Estimates from a network trained on simulations for known or invented materials (not first-principles results)

Within ML-r2SCAN, melt-quenched amorphous 68SnO2-20WO3-12TiO2 (mol%) (remark: a learned potential made the glass) is found to have a low-frequency dielectric constant of 15.0.
melt-quenched amorphous 37.6La2O3-58.2TiO2-4.3Al2O3 (mol%) was studied in ML-r2SCAN (remark: a learned potential made the glass), where its low-frequency dielectric constant equals 23.3.
Within ML-r2SCAN, melt-quenched amorphous 46Al2O3-48.2ZrO2-5.8SiO2 (mol%) (remark: a learned potential made the glass) is found to have a low-frequency dielectric constant of 13.1.
melt-quenched amorphous 96HfO2-4SrO (mol%) was studied in ML-r2SCAN (remark: a learned potential made the glass), where its low-frequency dielectric constant equals 18.8.
amorphous Hf68Ti19Ta13 oxide was studied in ML-r2SCAN (remark: a learned potential made the glass), where its low-frequency dielectric constant equals 20.6.
Within ML-r2SCAN, melt-quenched amorphous Si0.75Mg0.25O0.492N0.838 (remark: a learned potential made the glass) is found to have a low-frequency dielectric constant of 8.5.
Within ML-r2SCAN, amorphous Al65Si35 oxynitride with 17% N (remark: a learned potential made the glass) is found to have a low-frequency dielectric constant of 7.6.
Within ML-r2SCAN, melt-quenched amorphous La85N15 (ρ = 2.416 g/cm³) (remark: a learned potential made the glass) is found to have a low-frequency dielectric constant of 18.2.
melt-quenched amorphous C46Zr54 (ρ = 2.617 g/cm³) was studied in ML-r2SCAN (remark: a learned potential made the glass), where its low-frequency dielectric constant equals 17.0.
amorphous Ge60Si29Sr11 oxynitride with 35% N was studied in ML-r2SCAN (remark: a learned potential made the glass), where its low-frequency dielectric constant equals 8.9.
amorphous Cu51Sr49 oxide was studied in ML-r2SCAN (remark: a learned potential made the glass), where its low-frequency dielectric constant equals 12.9.
Within ML-r2SCAN, amorphous P44S46Se10 (remark: a learned potential made the glass) is found to have a low-frequency dielectric constant of 7.38.
Within ML-r2SCAN, melt-quenched amorphous 77.7MgO-14.3La2O3-8ZrO2 (mol%) (remark: a learned potential made the glass) is found to have a low-frequency dielectric constant of 16.4.
Within ML-r2SCAN, melt-quenched amorphous 37Ga2O3-38.4SnO2-13.7ZnO-11SrO (mol%) (remark: a learned potential made the glass) is found to have a low-frequency dielectric constant of 12.8.
Within ML-r2SCAN, amorphous In66La15Sn10Zn9 oxide (remark: a learned potential made the glass) is found to have a low-frequency dielectric constant of 17.2.
melt-quenched amorphous 95Nb2O5-5Ta2O5 (mol%) was studied in ML-r2SCAN (remark: a learned potential made the glass), where its low-frequency dielectric constant equals 24.5.
melt-quenched amorphous 40.8Ga2O3-22.5MgO-18.3SrO-18.3TiO2 (mol%) was studied in ML-r2SCAN (remark: a learned potential made the glass), where its low-frequency dielectric constant equals 12.6.
Within ML-r2SCAN, melt-quenched amorphous 42.9Al2O3-34.3HfO2-22.9SiO2 (mol%) (remark: a learned potential made the glass) is found to have a low-frequency dielectric constant of 9.9.
amorphous Al51La42Ta7 oxide was studied in ML-r2SCAN (remark: a learned potential made the glass), where its low-frequency dielectric constant equals 16.5.
Within ML-r2SCAN, amorphous Ge60As13Te17Se10 (remark: a learned potential made the glass) is found to have a low-frequency dielectric constant of 24.6.
amorphous Sn67Zn19Si14 oxide was studied in ML-r2SCAN (remark: a learned potential made the glass), where its low-frequency dielectric constant equals 13.1.
melt-quenched amorphous Si0.89W0.11O1.099N0.674 was studied in ML-r2SCAN (remark: a learned potential made the glass), where its low-frequency dielectric constant equals 6.43.
melt-quenched amorphous 69.7HfO2-14.3Al2O3-16SrO (mol%) was studied in ML-r2SCAN (remark: a learned potential made the glass), where its low-frequency dielectric constant equals 15.4.
melt-quenched amorphous 26.6P2O5-43ZrO2-30.4HfO2 (mol%) was studied in ML-r2SCAN (remark: a learned potential made the glass), where its low-frequency dielectric constant equals 11.2.
Within ML-r2SCAN, melt-quenched amorphous 71WO3-29Ta2O5 (mol%) (remark: a learned potential made the glass) is found to have a low-frequency dielectric constant of 14.5.
Within ML-r2SCAN, amorphous Ge39Ga11Te50 (remark: a learned potential made the glass) is found to have a low-frequency dielectric constant of 25.4.
amorphous Zn60Si40 oxide was studied in ML-r2SCAN (remark: a learned potential made the glass), where its low-frequency dielectric constant equals 8.4.
amorphous Ge14Nb79S7 was studied in ML-r2SCAN (remark: a learned potential made the glass), where its low-frequency dielectric constant equals 18.5.
Within ML-r2SCAN, melt-quenched amorphous 41HfO2-32ZrO2-27PbO (mol%) (remark: a learned potential made the glass) is found to have a low-frequency dielectric constant of 21.8.
Within ML-r2SCAN, melt-quenched amorphous 79.5HfO2-10.8Y2O3-9.6Al2O3 (mol%) (remark: a learned potential made the glass) is found to have a low-frequency dielectric constant of 17.7.
melt-quenched amorphous Si51N4H45 (ρ = 2.156 g/cm³) was studied in ML-r2SCAN (remark: a learned potential made the glass), where its low-frequency dielectric constant equals 11.5.
Within ML-r2SCAN, melt-quenched amorphous 61.3GeO2-22.7Nb2O5-16TiO2 (mol%) (remark: a learned potential made the glass) is found to have a low-frequency dielectric constant of 11.5.